# Properties predicted by machine learning for known or invented materials

Calculations on a neutral O vacancy in TlFeO(CO3) (space group P21/c) (O-rich) with ML-r2SCAN+U yield a formation energy of 3.27 eV.

With ML-r2SCAN+rVV10 with HSE06 band edges, we obtain for R-3 CrGeTe3(0001) on Fd-3m Ge(100), fit 4 a valence offset (film less substrate) of -0.51 eV.

With ML-r2SCAN with HSE06 band edges, we obtain for In substituting for Cd (In_Cd) in Na14Cd2O9 (space group P-3, no. 147) (remark: further charges may be stable) a transition level above valence band (+1/0) of 2.81 eV.

With ML-r2SCAN with HSE06 band edges, we obtain for In substituting for Si (In_Si) in magnesium silicon nitride (MgSiN2) (space group Pna21, no. 33) (at the defect's most favorable μ limit) (remark: further charges may be stable) a formation energy with Fermi level in mid gap of 2.31 eV.

With ML-RPBE, we obtain for the (110) surface of RuSn12 (space group Im-3) an adsorption energy of N by RPBE of 0.75 eV.

With ML-r2SCAN with HSE06 band edges, we obtain for a missing W atom (v_W) in In2WO4 (space group C2, no. 5) (at the defect's most favorable μ limit) (remark: further charges may be stable) a formation energy with Fermi level in mid gap of 3.08 eV.

With ML-r2SCAN, we obtain for the BP(110)/VPd2 interface an interface energy of 1.20 J/m².

Calculations on a (2 0 -1)-oriented surface of La5ThTaS12 (space group P1, no. 1) with ML-r2SCAN yield a surface energy of 0.60 J/m².

Calculations on the SrZrxHf1−xO3 (x = 0.25)/SrHfxTi1−xO3 (x = 0.25) heterojunction, strained to YLuO3 (001) with an ML model of a dielectric-dependent hybrid+SOC (remark: this method failed a lab check) yield a hole barrier from the first layer into the second of -0.66 eV.

Calculations on LaYHf2O7 (space group C2, no. 5) (for T = 300 K) with ML-r2SCAN yield an isotopically pure lattice thermal conductivity of 2.79 W/(m K).

With ML-r2SCAN, we obtain for CsK2Ga(PO4)2 (space group P-3m1) (remark: without LO-TO splitting) a highest zone-center phonon frequency of 1171 cm⁻¹.

Calculations on a Zn-on-Te antisite defect (Zn_Te) in ZnMgTe2 (space group I-42d, no. 122) (at the defect's most favorable μ limit) with ML-r2SCAN+rVV10 with HSE06 band edges (remark: further charges may be stable) yield a formation energy with Fermi level in mid gap of 3.03 eV.

With ML-r2SCAN, we obtain for Mg5GaSn (space group C2/m, no. 12) an estimated band gap of 0.00 eV.

With ML-r2SCAN+rVV10, we obtain for PbS(110) on a Mg(0001) substrate (remark: this method failed a lab check) a work of separation of 0.92 J/m².

With ML-r2SCAN+D3, we obtain for Si–As–Se glass (2 at.% Si, 24 at.% As and 74 at.% Se) (remark: a learned potential made the glass) a formation energy of 0.00 eV/atom.

With ML-r2SCAN, we obtain for RbLi4TaGa4O11 (space group P-1, no. 2) a hole mass of 7.2 m_e.

With ML-r2SCAN+rVV10 with HSE06 band edges, we obtain for a film of Ag(110) on LaYO3(100) (remark: this method failed a lab check) an electron barrier of 3.31 eV.

Calculations on a (11-20)-oriented surface of Zn2AlAsS2 (space group P3m1, no. 156) (from the bulk band edges) with ML-r2SCAN yield an ionization potential of 5.54 eV.

With ML-r2SCAN+rVV10, we obtain for stibiocolumbite (NbSbO4) a formation energy of -2.35 eV per atom.

Calculations on InCr2TiO6 (space group Cm, no. 8) (for T = 300 K) with ML-r2SCAN+U yield an isotopically pure lattice thermal conductivity of 9.4 W/(m K).

Calculations on LaAgAuSn (space group P63mc, no. 186) with ML-r2SCAN yield a formation energy of -0.62 eV per atom.

Calculations on a (2 0 -1)-oriented surface of La3CuO6 (space group P2/m, no. 10) (from the bulk band edges) with ML-r2SCAN yield an ionization potential of 5.65 eV.

With ML-r2SCAN, we obtain for the BP(001)/Sc5Si3 interface an interface energy of 0.58 J/m².

With ML-r2SCAN with HSE06 band edges, we obtain for Fe on Zn's site in ZnCO3 (space group R-3c) (remark: further charges may be stable) a transition level above valence band (0/-1) of 5.09 eV.

Calculations on the rock salt-type KCl(001)–Pt(001) interface with ML-r2SCAN+rVV10 with HSE06 band edges yield an electron barrier of 3.32 eV.

With ML-r2SCAN+rVV10 with HSE06 band edges, we obtain for a film of MnPt(110) on LuTaO4(010) (remark: this method failed a lab check) an electron barrier of 1.11 eV.

Calculations on a film of CoSn2(100) on Ca4Bi2O(001) with ML-r2SCAN+rVV10 with HSE06 band edges (remark: this method failed a lab check) yield an electron barrier of 0.93 eV.

With ML-r2SCAN, we obtain for the c-BN(110)/TaAl3 interface an interface energy of 3.51 J/m².

Calculations on Np4Zn2Se (space group R-3m, no. 166) with ML-r2SCAN+rVV10 yield a formation energy of -0.49 eV per atom.

Calculations on HAuO2 (space group Cmcm, no. 63) (for T = 300 K) with ML-r2SCAN yield an isotopically pure lattice thermal conductivity of 19.4 W/(m K).

Calculations on PbTi2O5 (space group Pmmn, no. 59) with ML-r2SCAN yield an electronic permittivity of 4.83.

Calculations on C6H3ClF5N (space group P-1, no. 2) with ML-r2SCAN+rVV10 yield an estimated band gap of 3.98 eV.